Estimated by a model fitted to DFT

Calculations on Pt2Ge(10-11) deposited on titanium aluminide (101) with ML-predicted r2SCAN+rVV10 yield a work of separation of 3.77 J/m².
With ML-predicted r2SCAN+rVV10, we obtain for LuIr2(111) deposited on cubic lanthanum(110) a work of separation of 3.52 J/m².
Calculations on niobium pentoxide (001) deposited on zinc metavanadate (10-1) with ML-predicted r2SCAN+rVV10 yield a work of separation of 0.85 J/m².
With ML-predicted r2SCAN+rVV10, we obtain for I4/m Nb5Te4(100) on P-3m1 Zr5Te6(11-20) a work of separation of 0.52 J/m².
Calculations on hafnium diboride (0001) deposited on niobium gallium carbide (0001) with ML-predicted r2SCAN+rVV10 yield a work of separation of 7.83 J/m².
With ML-predicted r2SCAN+rVV10, we obtain for Cmcm CaAg(010) on Pm-3m LaPb3(100) a work of separation of 1.23 J/m².
With ML-predicted r2SCAN+rVV10, we obtain for Ti5Al2C3(0001) deposited on copper gallium sulfide (101) (remark: this method failed a lab check: work of separation) a work of separation of 3.21 J/m².
Calculations on I-42m V3S(110) on Fd-3m YPt2(111) with ML-predicted r2SCAN+rVV10 yield a work of separation of 3.15 J/m².
With ML-predicted r2SCAN+rVV10, we obtain for Pm-3m SrMg(100) on Fd-3m Ti2C(100) a work of separation of 1.94 J/m².
With ML-predicted r2SCAN+rVV10, we obtain for Fddd TiSi2(001) on Fm-3m Co2FeAl(111) a work of separation of 4.43 J/m².
Calculations on copper dialuminide (110) deposited on Bi2Te2Se(0001) with ML-predicted r2SCAN+rVV10 (remark: this method failed a lab check: work of separation) yield a work of separation of 0.55 J/m².
Calculations on Ta3B2(111) deposited on Mo2GaC(0001) with ML-predicted r2SCAN+rVV10 yield a work of separation of 5.61 J/m².